Estimates, from a fitted model

The ML-estimated band gap of CdInSbS is of order 0.75 eV.
Under ambient conditions, Rb₂Si(BiS₂)₂ has an ML-estimated bandgap of 1.28 eV.
Ca₃Cr₄Mo₂O₁₅ features an ML-estimated band gap of 1.86 eV.